Output of a DFT surrogate for real and hypothetical materials (not calculations).

* amorphous Si71Al20B9 oxide: ML-DFT (r2SCAN) (remark: a learned potential made the glass) static dielectric constant 4.22
* amorphous Sc-Hf-O-N (cation ratio Sc:Hf = 50:50, N/(N+O) = 0.5): ML-DFT (r2SCAN) (remark: a learned potential made the glass) static dielectric constant 24.5
* amorphous InZnSnZrOx (In:Zn:Sn:Zr = 53:29:14:4): ML-DFT (r2SCAN) (remark: a learned potential made the glass) static dielectric constant 15.8
* amorphous BS (atomic ratio B:S = 25:75): ML-DFT (r2SCAN) (remark: a learned potential made the glass) static dielectric constant 5.01
* amorphous ZnGeSnOx (Zn:Ge:Sn = 70:20:10): ML-DFT (r2SCAN) (remark: a learned potential made the glass) static dielectric constant 12.2
* amorphous Zn61Ti21Co13In5 oxide: ML-DFT (r2SCAN) (remark: a learned potential made the glass) static dielectric constant 16.8
* amorphous TaNbBiOx (Ta:Nb:Bi = 39:31:30): ML-DFT (r2SCAN) (remark: a learned potential made the glass) static dielectric constant 23.9
* amorphous Ga–Se–S (14 at.% Ga, 14 at.% Se and 72 at.% S): ML-DFT (r2SCAN) (remark: a learned potential made the glass) static dielectric constant 7.19
* amorphous B40Ag31Hf29 oxide: ML-DFT (r2SCAN) (remark: a learned potential made the glass) static dielectric constant 12.1
* amorphous HfYTaLaOx (Hf:Y:Ta:La = 46:29:17:8): ML-DFT (r2SCAN) (remark: a learned potential made the glass) static dielectric constant 20.0
* amorphous Hf-Sc-Si-O-N (cation ratio Hf:Sc:Si = 51:40:9, N/(N+O) = 0.5): ML-DFT (r2SCAN) (remark: a learned potential made the glass) static dielectric constant 22.8
* amorphous W–Si–O–H (30 at.% W, 15 at.% Si, 20 at.% O and 35 at.% H, 2.290 g/cc): ML-DFT (r2SCAN) (remark: a learned potential made the glass) static dielectric constant 12.5
* amorphous In–Al–As–Se (28 at.% In, 18 at.% Al, 33 at.% As and 21 at.% Se): ML-DFT (r2SCAN) (remark: a learned potential made the glass) static dielectric constant 17.8
* amorphous Zr-Al-Si-O-N (cation ratio Zr:Al:Si = 50:28:22, N/(N+O) = 0.35): ML-DFT (r2SCAN) (remark: a learned potential made the glass) static dielectric constant 17.2
* amorphous Si83Cl17 oxide: ML-DFT (r2SCAN) (remark: a learned potential made the glass) static dielectric constant 4.06
* amorphous Sn57In34Si9 oxide: ML-DFT (r2SCAN) (remark: a learned potential made the glass) static dielectric constant 14.3
* amorphous Zr60Sb19Ge18Al3 oxide: ML-DFT (r2SCAN) (remark: a learned potential made the glass) static dielectric constant 17.3
* amorphous tantalum bismuth oxide (Bi/(Ta+Bi) = 0.23): ML-DFT (r2SCAN) (remark: a learned potential made the glass) static dielectric constant 21.9
* amorphous ZrAlHfOx (Zr:Al:Hf = 41:38:21): ML-DFT (r2SCAN) (remark: a learned potential made the glass) static dielectric constant 17.2
* amorphous AlSiBaOx (Al:Si:Ba = 74:15:11): ML-DFT (r2SCAN) (remark: a learned potential made the glass) static dielectric constant 8.3
* amorphous silicon germanium aluminum oxide (Ge/(Si+Ge+Al) = 0.15, Al/(Si+Ge+Al) = 0.07): ML-DFT (r2SCAN) (remark: a learned potential made the glass) static dielectric constant 4.16
* amorphous Ge47S36Se17: ML-DFT (r2SCAN) (remark: a learned potential made the glass) static dielectric constant 16.7
* amorphous SiBPOx (Si:B:P = 63:27:10): ML-DFT (r2SCAN) (remark: a learned potential made the glass) static dielectric constant 3.77
* amorphous Si–S (21 at.% Si and 79 at.% S): ML-DFT (r2SCAN) (remark: a learned potential made the glass) static dielectric constant 4.53
* amorphous Y-Si-B-O-N (cation ratio Y:Si:B = 48:46:6, N/(N+O) = 0.35): ML-DFT (r2SCAN) (remark: a learned potential made the glass) static dielectric constant 13.1
* amorphous ZrHfAlCaOx (Zr:Hf:Al:Ca = 34:28:28:10): ML-DFT (r2SCAN) (remark: a learned potential made the glass) static dielectric constant 17.2
* amorphous Si-B-Ca-O-N (cation ratio Si:B:Ca = 58:23:19, N/(N+O) = 0.16): ML-DFT (r2SCAN) (remark: a learned potential made the glass) static dielectric constant 6.25
* amorphous ZnInSnGaOx (Zn:In:Sn:Ga = 35:31:30:4): ML-DFT (r2SCAN) (remark: a learned potential made the glass) static dielectric constant 15.1
* amorphous As51W29Zn14Sn6 oxide: ML-DFT (r2SCAN) (remark: a learned potential made the glass) static dielectric constant 9.6
* amorphous Si-Ca-O-N (cation ratio Si:Ca = 83:17, N/(N+O) = 0.66): ML-DFT (r2SCAN) (remark: a learned potential made the glass) static dielectric constant 8.8
* amorphous In-Y-O-N (cation ratio In:Y = 84:16, N/(N+O) = 0.5): ML-DFT (r2SCAN) (remark: a learned potential made the glass) static dielectric constant 19.5
* amorphous Si70Al16Ba14 oxynitride with 21% N: ML-DFT (r2SCAN) (remark: a learned potential made the glass) static dielectric constant 7.22